According to ML-r2SCAN+U, the (100) surface of BaSr2GeO5 (space group P4/ncc) has an IP of 3.6 eV.

According to ML-r2SCAN+rVV10, the (111) surface of C₉H₁₃N₃O (space group P1̄, #2) has an IP of 5.2 eV.